Estimates, from a fitted model

Note that the room-temperature ML-estimated fundamental band gap of Zn0.87S0.85Ga0.13P0.15 is 2.57 electron-volts.
Note that the room-temperature ML-estimated fundamental band gap of Li2ZnZrS4 is 2.14 electron-volts.
Note that the room-temperature ML-estimated fundamental band gap of Bi1.82Sb0.18Se3 is 0.26 electron-volts.
Note that the room-temperature ML-estimated fundamental band gap of SnS3 is 1.75 electron-volts.
Note that the room-temperature ML-estimated fundamental band gap of Zn2NCl0.2Br0.8 is 2.44 electron-volts.
Note that the room-temperature ML-estimated fundamental band gap of Cd3Sb2(SBr4)2 is 2.80 electron-volts.
Note that the room-temperature ML-estimated fundamental band gap of Cs3Y3Ga4Ge3S18 is 3.13 electron-volts.
Note that the room-temperature ML-estimated fundamental band gap of Tl4V2Se11 is 0.79 electron-volts.